SrMgSi2O6 (C2/c)
functional: ML-HSE06
ε_∞: 2.78

amorphous gallium-silicon-sulfur (35 at.% Ga, 27 at.% Si and 38 at.% S)
functional: an ML model of a learned potential
density ρ: 3.34 g/cc

CsBF4 (Pnma, no. 62), In-on-B substitution
functional: ML-HSE06
remark: further charges may be stable
trap level E_t − E_v (0/-1): 7.63 eV

TiN(100)–monolayer GaS interface
functional: ML-r²SCAN+rVV10 with HSE06 band edges
remark: this method failed a lab check
n-type Schottky barrier: 0.23 eV

interface between Zr(0001) and Mo-terminated SrMoO3(001) (cubic perovskite type)
functional: ML-r²SCAN+rVV10
remark: this method failed a lab check
W_sep: 3.60 J/m^2

Pd2SbTe2 homobilayer
functional: ML-r²SCAN+rVV10
remark: this method failed a lab check
work of separation W_sep: 0.591 J/m^2

C15 SrPt2, Sr/Pt site exchange, charge: 0
functional: ML-r2SCAN
E_f (close antisite pair): 4.19 eV

TiCu4ZnAl2 (P4/mmm, no. 123)
functional: ML-r2SCAN
shear modulus: 59 GPa

Tc(0001) [P63/mmc] with a V2AlC(0001) [P63/mmc] overlayer
functional: ML-r²SCAN+rVV10
remark: this method failed a lab check
W_sep: 5.67 J/m^2

a-Al18.5Si14.8Bi3.7O63
functional: ML-r²SCAN with HSE06's shift
remark: a learned potential made the glass; this method failed a lab check
predicted optical band gap E_g from the Tauc plot: 4.99 eV

CaSi2O5 (Pbam, no. 55), interstitial O, in the growth regime where the defect forms most readily
functional: ML-r²SCAN with HSE06 band edges
remark: further charges may be stable
E_form (E_F at midgap): 3.45 eV

amorphous tin-indium-arsenic-selenium (20 at.% Sn, 10 at.% In, 37 at.% As and 33 at.% Se)
functional: ML-r²SCAN with HSE06's shift
remark: a learned potential made the glass; this method failed a lab check
predicted optical band gap E_g from the Tauc plot: 0.57 eV

amorphous B0.7Zn0.3O1.35 on GaN
functional: ML-r²SCAN with hybrid band edges
remark: a learned potential made the glass; this method failed a lab check
ΔE_c (insulator minus the semiconductor): 2.86 eV

Pd2V8O15 (100) (I41/amd, no. 141)
functional: ML-r2SCAN
surface formation energy: 1.00 J/m^2

Ca3Al3ZnIn7Sn5 (I4mm, no. 107)
functional: ML-r2SCAN
predicted band gap: 0.00 eV

ZnB2RhF12 (C2, no. 5)
functional: ML-r²SCAN+rVV10
m_e*: 20.9 m0

Na4Rh3IrS8 (R-3m, no. 166)
functional: ML-r²SCAN+rVV10
m_e*: 0.49 m0

Nb3V2Ti2 (Immm), V and Ti on each other's sites, charge: 0
functional: ML-r2SCAN
E_f (close antisite pair): -0.12 eV

Ca2GaSbN4 (Pmn21, no. 31), Au-on-Ga substitution
functional: an ML model of the study of a defect (r²SCAN, against HSE06's band edges)
remark: further charges may be stable
mid-gap defect formation energy in the most favourable chemical-potential limit: 3.77 eV

ThZn2P2 (C2/c, no. 15)
functional: ML-r2SCAN
shear modulus: 43.3 GPa

Bi6SnO7(CrO4)2 (C2, no. 5), Fe-on-Sn substitution
functional: ML-r²SCAN with HSE06 band edges
remark: further charges may be stable
trap level E_t − E_v (+1/0): 0.69 eV

CaScSiB3 (I4/mmm), (001) surface
functional: ML-r2SCAN
surface formation energy: 0.82 J/m^2

Ti3N (P63/mmc, no. 194), migration of the Ti interstitial, path: the easiest
functional: ML-r²SCAN on a learned potential's paths
migration energy: 0.74 eV

Cd3Hg4H2S7 (R3m), Hg and Cd on each other's sites, charge: 0
functional: ML-r²SCAN+rVV10
E_f (close antisite pair): -0.14 eV